Rough figures, taken from calculations and perturbed at random.

We consider C in place of Ge or Si at the interface of Si0.5Ge0.5 on Si(110) (1.19×10¹⁴ per cm²) (remark: the alloy is an ordered stand-in), for which the approximate r2SCAN impurity energy in bulk Si₀.₅Ge₀.₅ relative to bulk silicon is about 0.12 eV.
For interstitial Cl at the Si₀.₇₅Ge₀.₂₅/Si(110) interface (1.19×10¹⁴ atoms/cm²) (remark: the alloy is an ordered stand-in), approximate HSE06 gives the impurity energy in bulk Si₀.₇₅Ge₀.₂₅ relative to bulk silicon as about -0.1 eV.
What does approximate HSE06 give for the impurity energy in bulk Si₀.₅Ge₀.₅ relative to bulk germanium of B_Ge or B_Si at the Si₀.₅Ge₀.₅/Ge(001) heterointerface (1.55×10¹⁴ atoms/cm²) (remark: the alloy is an ordered stand-in)? about 0.1 eV.
For In_Ge or In_Si at the Si₀.₅Ge₀.₅/Ge(001) heterointerface (1.55×10¹⁴ atoms/cm²) (remark: the alloy is an ordered stand-in), the approximate r2SCAN impurity energy in bulk Si₀.₅Ge₀.₅ relative to bulk germanium is about 0.2 eV.
Density functional theory with approximate r2SCAN puts the ΔE for solute transfer (bulk GaAs → bulk In₀.₂₅Ga₀.₇₅As) for Zn in place of Ga or In at the interface of In0.25Ga0.75As on GaAs(001) (1.56×10¹⁴ per cm²) at -0.06 eV.
Result for Al_Ga or Al_In at the In₀.₂₅Ga₀.₇₅As/GaAs(001) interface (1.56×10¹⁴ atoms/cm²), approximate HSE06 level, ΔE for solute transfer (bulk GaAs → bulk In₀.₂₅Ga₀.₇₅As): 0.03 eV.
Modelling a substitutional Tl impurity (Ge or Si site) at the Ge-on-Si(001) interface (1.69×10¹⁴ atoms/cm²) with approximate HSE06, one finds that the transfer energy from bulk Si to bulk Ge is about -0.66 eV.
With approximate r2SCAN, the ΔE for solute transfer (bulk InP → bulk In₀.₅Ga₀.₅As) for Sn_Ga or Sn_In at the In₀.₅Ga₀.₅As/InP(001) interface (1.43×10¹⁴ atoms/cm²) is about -0.19 eV.
For Se incorporated on Ge or Si sites at the boundary between the Si₀.₇₅Ge₀.₂₅ layer and the underlying Si(110) (1.19×10¹⁴ atoms/cm²) (remark: the alloy is an ordered stand-in), the approximate HSE06 impurity energy in bulk Si₀.₇₅Ge₀.₂₅ relative to bulk silicon is about -0.03 eV.
Property: transfer energy from bulk Si to bulk Ge; system: interstitial F at the Ge/Si(111) interface (1.95×10¹⁴ atoms/cm²) (remark: another sort of site lies lower); approximate HSE06 value: 0.1 eV.
In approximate r2SCAN, the ΔE for solute transfer (bulk GaN → bulk Al₀.₂₅Ga₀.₇₅N) associated with Si_Al or Si_Ga at the Al₀.₂₅Ga₀.₇₅N/GaN(0001) interface (2.85×10¹⁴ atoms/cm²) is -0.08 eV.
Our approximate HSE06 estimate of the ΔE for solute transfer (bulk GaN → bulk Al₀.₂₅Ga₀.₇₅N) for sulfur occupying the nitrogen site at the boundary between the Al₀.₂₅Ga₀.₇₅N layer and the underlying GaN(0001) (2.85×10¹⁴ atoms/cm²) is 0.11 eV.
Going by approximate HSE06, the impurity energy in bulk Si₀.₅Ge₀.₅ relative to bulk silicon for Be incorporated on Ge or Si sites at the boundary between the Si₀.₅Ge₀.₅ layer and the underlying Si(111) (1.95×10¹⁴ atoms/cm²) (remark: the alloy is an ordered stand-in) should be -0.5 eV.
Approximate r2SCAN ΔE for solute transfer (bulk GaAs → bulk Al₀.₂₅Ga₀.₇₅As) for sulfur occupying the arsenic site at the boundary between the Al₀.₂₅Ga₀.₇₅As layer and the underlying GaAs(001) (1.56×10¹⁴ atoms/cm²): about -0.17 eV.
In approximate HSE06, the ΔE for solute transfer (bulk In₀.₅Ga₀.₅P → bulk In₀.₅Al₀.₅P) associated with Cl as an interstitial at the interface of In0.5Al0.5P on In0.5Ga0.5P(001) (1.55×10¹⁴ per cm²) is about -0.2 eV.
For a substitutional Mg impurity (Ge or Si site) at the Ge-on-Si(110) interface (1.59×10¹⁴ atoms/cm²), the approximate r2SCAN transfer energy from bulk Si to bulk Ge is -1.0 eV.
